Estimates, from a fitted model

ML-estimated Debye temperature [K]:
Ce10Mg2As9 = 241
GdHoAl8Ge4 = 355
NdAlW₃O₁₂ = 346
SrTi(VO₄)₂ = 425
Sr₂YSnO₆ = 471
Pt₀.₉Mo₀.₁ = 253
Sr₂Al₃(VO)₂ = 388
C14NaO40Si18 = 433
WAs (space group Pnma) = 369
LaNi₂As₁.₇Ge₀.₃ = 325
Mn₃.₇Sn₀.₃ = 393
Sr₂Si₃Rh = 327
SrCo₀.₂₆Ni₁.₇₄As₂ = 249
Ce₂Ho₃Al₅ = 265
Ir0.58Rh0.072Nd0.288Se2 = 244
Na6LiY3Si4O16 = 517
Ta₁.₄Ru₀.₆ = 329
Ni₂Ge₃ = 354
Sr2PNi0.1W0.9O6 = 378
BaBi2 = 142
PrAsAu = 237
MAX-phase Zr₂GaC = 472
BaCo₀.₈₄S₂Ni₀.₁₆ = 260
YbZnMn4 = 320
LaCu₄Cd₂ = 246
ordered Hf₀.₆Ti₀.₄ = 250
GaAg₃Se₃ = 162
GaRh2Au = 272
Ca₅Ga₄Bi₅ = 188
FSe₂ = 184
HfAlRh = 253
HfRu₂Ga₄ (space group I4/mmm) = 329